Values estimated by a neural network for real and hypothetical materials (not calculations)

Within ML-r²SCAN, the amorphous SiO2/HfO2 interface modified by an oxide layer of 50 at.% Al and 50 at.% In on a cation basis (remark: a learned potential made the glass; this method failed a lab check; the HfO2 is largely crystalline) is found to have a threshold shift of -0.015 V.
Within ML-r²SCAN, the Nb3Cu/ZrO2 interface, with 4.5 interfacial O atoms per nm² (remark: a learned potential made the glass) is found to have a unrelaxed work of separation of 3.32 J/m².
Zr4CuSiAs2S4 (space group No. 115) was studied in ML-r²SCAN, where its plasma frequency equals 3.43 eV.
CsRbPoO3 (space group No. 63) was studied in ML-r²SCAN, where its mean electron effective mass equals 1.32 electron masses.
Within ML-GGA-PBEsol, Cr5B6 (space group Cmmm) is found to have a predicted band gap of 0.00 eV.
ErGe4B4As3Ir4 (space group No. 6) was studied in ML-r²SCAN (remark: 4f levels left out), where its predicted band gap equals 0.00 eV.
the β-AlGa0.5In0.5O3–β-Sc2O3 heterointerface, (001) orientation, at the in-plane lattice constant of β-Al0.75Ga1.25O3 was studied in an ML model of a dielectric-dependent hybrid with spin–orbit coupling (remark: this method failed a lab check), where its electron barrier from the first layer into the second equals 1.33 eV.
glassy Co72Y28 was studied in ML-r²SCAN (remark: a learned potential made the glass), where its formation energy equals 0.01 eV/atom.
a-SiO2/GaO_x/a-HfO2 (3.6×10¹⁴ Ga atoms/cm² in the interlayer) was studied in ML-r²SCAN (remark: a learned potential made the glass; this method failed a lab check; the HfO2 is largely crystalline), where its threshold shift equals 0.134 V.
rhombohedral La4Ti3O12 (10-14) with a hexagonal K3Bi (0001) overlayer was studied in ML-r2SCAN+rVV10 (remark: this method failed a lab check), where its work of separation equals 0.72 J/m².
A (100)-oriented surface of indium orthovanadate (InVO4) (space group No. 82) was studied in an ML model of the study of adsorption in HSE06 (starting from r2SCAN's structures), where its adsorption energy of F by HSE06 equals 1.53 eV.
silver tantalate (AgTaO3) (space group No. 167) was studied in ML-r2SCAN+U, where its predicted band gap equals 2.41 eV.
Within ML-r²SCAN, a (10-11)-oriented surface of Ru2TiIn (space group No. 194) is found to have a work function of 4.20 eV.
La3Al11 (space group Immm) was studied in ML-r²SCAN, where its plasma frequency equals 3.55 eV.
Within ML-r²SCAN, the Cr_Li + Li_Cr antisite pair in LiCrP (space group No. 62) (charge: 0) is found to have an energy to exchange two nearby atoms of 1.31 eV.
A (112)-oriented surface of Ca2PdSi3Ge4 (space group No. 115) was studied in ML-r²SCAN, where its work function equals 4.03 eV.
MgMnO3 (space group No. 185) was studied in ML-r2SCAN+U (remark: without LO-TO splitting), where its highest zone-center phonon frequency equals 736 cm⁻¹.
Within ML-r²SCAN, a (110)-oriented surface of Na2Pr2PdPt3O8 (space group No. 25) is found to have a surface energy of 1.23 J/m².
Ge63Si37 glass was studied in ML-r2SCAN+rVV10 (remark: a learned potential made the glass), where its Young's modulus equals 92 GPa.
Within ML-r2SCAN with HSE06 band edges, the Y/AlGaN2 (0001) interface (remark: this method failed a lab check) is found to have an electron barrier of 1.03 eV.
Within ML-r2SCAN+rVV10, a (100)-oriented surface of Rb2Cu2HfSe4 (space group No. 132) is found to have a surface energy of 0.48 J/m².
Mn5Al4Si6 (space group No. 2) was studied in ML-r²SCAN, where its bulk modulus equals 150 GPa.
A (100)-oriented surface of Mn2GaRhS5 (space group No. 62) was studied in ML-r2SCAN+rVV10, where its ionization potential equals 5.56 eV.
Within ML-HSE, La7ReI8Cl4 (space group No. 148) is found to have a predicted band gap of 0.34 eV.